# Properties predicted by machine learning for materials that may not exist

formula  symmetry  functional  remark  result
Tl2BiInO4  R-3m  ML-DFT (r2SCAN)  without LO-TO splitting  highest optical phonon frequency at Γ 527 1/cm
MnZnP4O12  C2/c  ML-r²SCAN+U  without LO-TO splitting  highest optical phonon frequency at Γ 1326 1/cm
Tb2CdGa9Cu12Ni10  P6/mmm  ML-DFT (r2SCAN)  -  electron-phonon resistivity at 300 K 17.1 uOhm cm
Rh4Sn3Te  Pm  ML-DFT (r2SCAN)  -  formation enthalpy -0.48 eV atom⁻¹
hexagonal InN(0001)B with an orthorhombic YGe(010) overlayer, coincidence cell 4  -  ML-r²SCAN+rVV10 with HSE06 band edges  this method failed a lab check  ΦBn -0.83 eV
ZnMg2F6  P42/mnm  ML-hybrid DFT (HSE06)  -  high-frequency dielectric constant 2.03
junction between SrTi0.75Ge0.25O3 and KTa0.5Sb0.5O3 on a (001) SrZr0.75Ge0.25O3 substrate  -  an ML model of a dielectric-dependent hybrid with spin–orbit coupling  this method failed a lab check  conduction-band edge of KTa0.5Sb0.5O3 above that of SrTi0.75Ge0.25O3 0.67 eV
Ag3Sn/InP(001) interface  -  ML-r²SCAN with HSE06 band edges  this method failed a lab check  ΦBn 0.43 eV